Compound, Functional, Remark, Result
amorphous Si33.4Mg3.3O50N13.3, ML-r2SCAN meta-GGA, a learned potential made the glass, predicted band gap E_g including band-tail states 3.86 eV
amorphous Ge25S75, an ML model of a learned potential, -, ρ 2.27 g/cm^3